compound & space group & theory & vacuum work function [eV] \\
\hline
NiIr2Sn4(10-14) surface & R-3m & ML-r²SCAN & 4.45 \\
Ge3Ga4Al2(051) surface & Immm & ML-r²SCAN & 4.40 \\